# Properties predicted by machine learning for real and hypothetical materials

| compound | symmetry | system | functional | VBM depth below vacuum [eV] |
|---|---|---|---|---|
| (131)-oriented monoclinic Be2Ge2AsP3 surface | C2/m | from the bulk band edges | ML-r2SCAN meta-GGA | 5.35 |